Machine-learning estimates:

| compound | symmetry | case | method | 4ph percentage of the scattering rate of heat-carrying modes |
|---|---|---|---|---|
| Ba2Ge7O16 | P-4b2 | for T = 300 K | ML-r²SCAN | 9 |
| As2STe2 | R-3m | for T = 300 K | ML-r2SCAN+rVV10 | 12 |
| CoMnO6Zr2 | C2 | for T = 300 K | ML-r²SCAN | 6 |
| CoInLiTa | F-43m | for T = 300 K | ML-r²SCAN | 4.8 |
| Hf3Mg3O21Te4 | P43212 | for T = 300 K | ML-r²SCAN | 3.7 |
| KNa7In8S16 | P2/m | at 300 K | ML-r²SCAN | 11 |
| Cs2RbLi6Sb3 | P63/mmc | at 300 K | ML-r²SCAN | 16 |
| AlCs2F6Na | Fm-3m | for T = 300 K | ML-r²SCAN | 11 |
| AlMgOP | Pca21 | for T = 300 K | ML-r²SCAN | 5.4 |
| CaHO2 | P21/c | for T = 300 K | ML-r2SCAN+U | 18 |
| Na2MgSnSi4O12 | C2 | at 300 K | ML-r²SCAN | 17 |
| Ba3Ca4NCl9F2 | P1 | at 300 K | ML-r²SCAN | 16 |
| AuScTe2 | Pbcm | for T = 300 K | ML-r2SCAN+rVV10 | 14 |
| YSc3As4 | P2/c | at 300 K | ML-r²SCAN | 5.4 |
| La4MnOSe6 | P63mc | for T = 300 K | ML-r²SCAN | 19 |
| BaHf3N2O9P2 | P-1 | for T = 300 K | ML-r²SCAN | 11 |
| CoO4V | P4/mmm | for T = 300 K | ML-r2SCAN+U | 7 |
| B4Se7Sr2Te | P1 | for T = 300 K | ML-r²SCAN | 18 |
| BeGe2MgP4 | P2/m | for T = 300 K | ML-r²SCAN | 7 |
| NiO7P2Zn | P-1 | for T = 300 K | ML-r²SCAN | 10 |
| B3InNiO15V5 | P212121 | for T = 300 K | ML-r2SCAN+U | 3.6 |
| GeMgO6Ti2 | Amm2 | for T = 300 K | ML-r²SCAN | 7 |
| AlGeMoO10Y3 | Pbam | for T = 300 K | ML-r²SCAN | 4.5 |
| lithium aluminum selenide (LiAlSe2) | I-42d | for T = 300 K | ML-r2SCAN+rVV10 | 13 |